Estimated by a model fitted to DFT

With ML-predicted HSE06, we obtain for the nearest-neighbour configuration of one F atom in place of a host C atom and C at an interstitial site in 4H-SiC (remark: shallow levels aren't counted) a position of the 0/-1 level above the VBM of 2.63 eV.

With surrogate HSE06, we obtain for F on O's site next to Nb on Zn's site in wurtzite ZnO (remark: shallow levels aren't counted) a position of the +4/+3 level above the VBM of 1.15 eV.

With ML-predicted HSE06, we obtain for one S atom in place of a host O atom immediately neighbouring C on the Hf sublattice in zircon-type HfSiO4 a binding energy for C_Hf(-4) + S_O(-1) → C_Hf–S_O(-5) of 2.17 eV.

With ML-HSE06, we obtain for the Hf_Al-Lu_Al complex in α-Al2O3 (remark: shallow levels aren't counted) a thermodynamic -1/-2 level above the valence band of 7.96 eV.

Calculations on the K interstitial and an interstitial Li atom on neighbouring sites in monoclinic HfO2 (P21/c) with ML-predicted HSE06 (remark: shallow levels aren't counted) yield a CBM-referenced depth of ε(+2/0) of 0.62 eV.

With ML-HSE06, we obtain for the Ni interstitial directly beside one B atom in place of a host C atom in diamond (remark: shallow levels aren't counted) a E(0/-1) − E_VBM of 3.59 eV.

Calculations on interstitial C next to interstitial H in Cu2O (Pn-3m) with surrogate HSE06 yield a binding energy for C_i(+1) + H_i(0) → C_i–H_i(+1) of 1.84 eV.

Calculations on Mg on the B sublattice paired with a single B vacancy at nearest-neighbour distance in cubic BAs (F-43m) with ML-estimated HSE06 yield a pair binding energy at total charge -3 of -0.09 eV.

With ML-HSE06, we obtain for the O_i defect in the first coordination shell of a single Re atom replacing Si in β-Si3N4 (remark: shallow levels aren't counted) a ε(-2/-3) measured down from the conduction band edge of 0.56 eV.

Calculations on As migration by the interstitial mechanism in HfZrO4 (Pc) (ordered ferroelectric, charge +1) with ML-estimated r2SCAN yield an energy barrier for diffusion (excluding formation) of 1.21 eV.

Calculations on the As_N-Sr_Al pair in wurtzite AlN with surrogate HSE06 yield an energy lowering upon pairing, As_N(+3) + Sr_Al(+1) → As_N–Sr_Al(+4) of 2.47 eV.

Calculations on Pt_i in charge state +2 in BN (P63/mmc) (hexagonal) with ML-HSE06 yield a rate-limiting migration barrier of 0.61 eV.

With ML-HSE06, we obtain for an extra Cr atom between lattice sites adjacent to Ti occupying one In site in InGaZnO4 (P2/m) (an ordered alloy) (remark: shallow levels aren't counted) a transition level for +4/+3 relative to the VBM of 0.85 eV.

Calculations on O substituting for F directly beside an extra Co atom between lattice sites in fluorite CaF2 with ML-HSE06 (remark: shallow levels aren't counted) yield an energy of the +1/0 transition above the valence band top of 4.63 eV.

Calculations on Mo on interstitial sites carrying total charge 0 in rutile GeO2 with ML-r2SCAN yield a migration barrier of 1.46 eV.

Calculations on Al at a site normally held by Zn in the first coordination shell of Na on the Zn sublattice in zinc-blende ZnTe with ML-estimated HSE06 yield a binding energy when E_F lies at mid-gap of 0.39 eV.